Nb3Cr2Sn5Se5 (space group P4/nmm) by ML-r2SCAN+rVV10 → elastic constant (C44) 30.3 GPa
orthorhombic In3YCa2 (space group Cmmm, #65) by ML-r2SCAN → elastic constant (C44) 42.4 GPa
SrCaTeSe (space group Pmmn) by ML-r2SCAN → elastic constant (C44) 30.3 GPa
hexagonal In3Zr4 (space group P6/mmm, #191) by ML-r2SCAN → elastic constant (C44) 73.6 GPa
tetragonal BiInU6 (space group P4/mmm, #123) by ML-r2SCAN → elastic constant (C44) 57.4 GPa
Cr2BeTeO6 (space group C2/m) by ML-r2SCAN+U → elastic constant (C44) 78.8 GPa
rhombohedral Co3CrTa2 (space group R-3m, #166) by ML-r2SCAN → elastic constant (C44) 82.6 GPa
monoclinic AgAl9Ti2Ac2 (space group P2_1, #4) by ML-r2SCAN → elastic constant (C44) 53.0 GPa